Neural-network predictions for materials that may not exist (not first-principles results):

At the ML-r2SCAN+rVV10 level, the potassium mercury aluminum sulfide KHg2AlS4 (space group I222, orthorhombic) shows an effective mass of electrons of 0.4 mₑ.
At the ML-r2SCAN+rVV10 level, C5H4ClN2O2Rh (space group P21/c, monoclinic) shows an effective mass of electrons of 4 mₑ.
At the ML-r2SCAN+rVV10 level, Ge2PbSO2 (space group R3, rhombohedral) shows an effective mass of electrons of 0.7 mₑ.
At the ML-r2SCAN level, the strontium zinc titanium oxide SrZn2Ti2O7 (space group Imm2, orthorhombic) shows an effective mass of electrons of 4 mₑ.
According to ML-r2SCAN+U, AgVO2(NO3) (space group P21/m) has an effective mass of electrons of 5 mₑ.
According to ML-r2SCAN, the rubidium gallium oxide Rb3GaO3 (space group C2/m, monoclinic) has an effective mass of electrons of 0.4 mₑ.
At the ML-r2SCAN+rVV10 level, Sn2InCuSiN4 (space group P21/c, monoclinic) shows an effective mass of electrons of 0.6 mₑ.
At the ML-r2SCAN level, the radium lithium calcium nitride Ra7Li8CaN8 (space group Imm2, orthorhombic) shows an effective mass of electrons of 0.4 mₑ.
According to ML-r2SCAN+rVV10, Ba3SeS2 (space group Immm, orthorhombic) has an effective mass of electrons of 0.4 mₑ.
At the ML-r2SCAN level, cubic magnesium fluorozirconate shows an effective mass of electrons of 12 mₑ.
According to ML-r2SCAN, ReK2Rb2CsO6 (space group P-1, triclinic) has an effective mass of electrons of 1.3 mₑ.
According to ML-r2SCAN+rVV10, Bi3RbSb2Se5 (space group Cmc21, orthorhombic) has an effective mass of electrons of 0.22 mₑ.